{"compound": "BaHNaSi", "space_group": "P3m1", "method": "ML-HSE06", "predicted electronic band gap [eV]": 0.85}
{"compound": "zinc tin nitride", "space_group": "Pna2_1", "method": "ML-evGW0", "predicted electronic band gap [eV]": 1.35}
{"compound": "F10Rb3SeTlZn", "space_group": "P-1", "method": "ML-HSE06", "predicted electronic band gap [eV]": 4.66}
{"compound": "KTlMn2S4", "space_group": "Pna21", "method": "ML-HSE06", "predicted electronic band gap [eV]": 2.35}
{"compound": "SnZr15O32", "space_group": "P1", "method": "ML-HSE06", "predicted electronic band gap [eV]": 5.26}
{"compound": "K3O14Ta5", "space_group": "P-62m", "method": "ML-HSE06", "predicted electronic band gap [eV]": 4.20}
{"compound": "Mn2(CN2)S2", "space_group": "C2/m", "method": "ML-HSE06", "predicted electronic band gap [eV]": 1.14}
{"compound": "Al2LiNaTe4", "space_group": "I-4", "method": "ML-HSE06", "predicted electronic band gap [eV]": 3.14}
{"compound": "Ra2BeAs2", "space_group": "Cmc21", "method": "ML-HSE06", "predicted electronic band gap [eV]": 1.02}
{"compound": "O6PbTi2", "space_group": "P312", "method": "ML-HSE06", "predicted electronic band gap [eV]": 2.57}
{"compound": "As20Ba5Hg2Si10Zn3", "space_group": "I-42d", "method": "ML-HSE06", "predicted electronic band gap [eV]": 1.08}
{"compound": "F7K2Zr", "space_group": "Cmcm", "method": "ML-PBE0", "predicted electronic band gap [eV]": 4.82}